Calculated results with some random noise added

polar orthorhombic HfO2, single Y atom replacing Hf and Zr at a site normally held by Hf on neighbouring sites; approximate HSE06; transition level above valence band (0/-1) 0.13 eV
4H-SiC, nearest-neighbor pair of interstitial O and a B_Si substitution; approximate HSE06 (remark: B_Si–O_i can rearrange into a lower defect); binding energy (positive if they attract) (B_Si(-1) + O_i(0) → B_Si–O_i(-1)) 1.12 eV